Estimated by a model fitted to DFT

| Formula | Theory | Remark | W$_{sep}$ [J m-2] |
|---|---|---|---|
| Ba$_{2}$BiSbO$_{6}$(11$\bar{2}$0) on a rhombohedral CuAlO$_{2}$(01$\bar{1}$2) substrate | surrogate r²SCAN+rVV10 | - | 0.95 |
| ZrTe(10$\bar{1}$1) on a DyH$_{2}$(111) substrate | surrogate r²SCAN+rVV10 | - | 1.66 |
| Fm-3m CdO(100) on P-4m2 InGaAs2(112) [zincblende (110)] | surrogate r²SCAN+rVV10 | - | 0.7 |
| Ni$_{3}$Sn$_{4}$(001) on a PtSn$_{2}$(110) substrate | surrogate r²SCAN+rVV10 | - | 1.53 |
| Al(111)/corundum-type In$_{2}$O$_{3}$(01$\bar{1}$2) | surrogate r²SCAN+rVV10 | this method failed a lab check: a work of adhesion's change between two substrates | 2.09 |
| ZrTe(11$\bar{2}$0) on a LaTe(100) substrate | surrogate r²SCAN+rVV10 | - | 0.98 |
| Ge(110) on a cubic SrZrO$_{3}$(110) substrate | surrogate r²SCAN+rVV10 | - | 1.31 |
| Pb(110) on an Ag(110) substrate | surrogate r²SCAN+rVV10 | - | 1.52 |
| Li(111) on a hexagonal BN(0001) substrate | surrogate r²SCAN+rVV10 | this method failed a lab check: work of separation | 0.26 |
| YB$_{6}$(110) on a Mo$_{3}$Al$_{2}$C(110) substrate | surrogate r²SCAN+rVV10 | - | 3.85 |
| Pnma TiB(101) on Imma SiB3(110) | surrogate r²SCAN+rVV10 | this method failed a lab check: work of separation | 4.62 |
| HfSi(001) on a Nb$_{3}$Au(110) substrate | surrogate r²SCAN+rVV10 | - | 3.74 |
| Co$_{2}$FeAl(110) on a LaGa$_{2}$(10$\bar{1}$2) substrate | surrogate r²SCAN+rVV10 | - | 2.55 |
| Sr(111)/OsB$_{2}$(110) | surrogate r²SCAN+rVV10 | this method has passed no lab check, and failed one on pairs that react | 2.16 |
| TiN(001)/NaTaO$_{3}$(120) | surrogate r²SCAN+rVV10 | this method failed a lab check: a work of adhesion's change between two substrates | 0.86 |
| NiAl(110)/Al-terminated AlB$_{2}$(0001) | surrogate r²SCAN+rVV10 | this method has passed no lab check, and failed one on pairs that react | 2.87 |